crystal & symmetry & method & remark & estimated band gap [eV] \\
\hline
Ba3Mn2TaO9 & C2/m, #12 & ML-DFT-HSE06 & - & 1.20 \\
Pr2Co(SO4)2(IrO3)2 & P-1, #2 & ML-DFT-HSE06 & 4f levels left out & 3.02 \\
KF3 & Pmn21, #31 & ML-HSE06+D3 & - & 4.70 \\
Mg3(PO4)2 (magnesium orthophosphate) & Cmce, #64 & ML-DFT-HSE06 & - & 7.14 \\
Ge2OsS2 & P21/c, #14 & ML-DFT-HSE06 & - & 1.13 \\
Si40H28N2NiO6 & P-1 & ML-DFT-HSE06 & - & 1.69 \\
Hf2Al6SnO16 & P-1, #2 & ML-DFT-HSE06 & - & 4.64 \\
Tl3Fe3Si2PO15 & Pna21, #33 & ML-DFT-HSE06 & - & 2.37 \\
K2Li2Ce2S3O3 & P-3 & ML-DFT-HSE06 & - & 2.48 \\
Cs3K2Tl3Cl8 & Cmc21, #36 & ML-DFT-HSE06 & - & 4.07 \\
CaNi2O3 & Cc, #9 & ML-DFT-HSE06 & - & 3.45 \\
CdSn2I6 & C2/m, #12 & ML-DFT-HSE06 & - & 2.55 \\
Cs5NbO4F2 & Amm2, #38 & ML-DFT-HSE06 & - & 5.19 \\
Cs3Mg2NiF9 & P-3m1, #164 & ML-DFT-HSE06 & - & 6.77 \\
Ag2BeTiS4 & P-42m, #111 & ML-HSEsol & - & 2.25 \\
Sc4In2Ge6O21 & Fd-3m, #227 & ML-HSE06 with spin-orbit coupling & - & 4.97 \\
AgSbSe2 & I41/amd & ML-DFT-HSE06 & - & 0.00 \\
Ac2La6In6Pd3Au15 & P42mc, #105 & ML-DFT-HSE06 & - & 0.00 \\
PdAl2S4 & Fd-3m & ML-DFT-HSE06 & - & 0.34 \\
LiAlSn2N4 & I-42m & ML-DFT-HSE06 & - & 2.42 \\
Ba3UZrTe6 & R-3c, #167 & ML-DFT-HSE06 & - & 0.15 \\
ordered LaSmSn0.5Ge0.5S5 & Pbam, #55 & ML-DFT-HSE06 & 4f levels left out & 1.02 \\
CsBaO & F-43m, #216 & ML-HSE06 with spin-orbit coupling & - & 0.00 \\
NiCoSnS4 & P1, #1 & ML-DFT-HSE06 & - & 1.32 \\
Ca2GaGeP & P21/m, #11 & ML-DFT-HSE06 & - & 0.24 \\
Sr2FeCrO8 & Pmm2, #25 & ML-DFT-HSE06 & - & 2.80 \\
C7H4N2O2Se & P21, #4 & ML-DFT-HSE06 & - & 2.61 \\
ZnTeI5Br4 & C2/m & ML-DFT-HSE06 & - & 1.28 \\
TaNbO4H2 & Pnma & ML-GW (G0W0 from r2SCAN) & - & 2.84 \\
Ga3Rh(PO2)4(PO3)16 & P1, #1 & ML-DFT-HSE06 & - & 3.53 \\
Tl8Ga8Te3Se21 & P61 & ML-evGW0 & - & 2.07 \\
Ba2TiTaS6 & R-3m, #166 & ML-DFT-HSE06 & - & 0.00 \\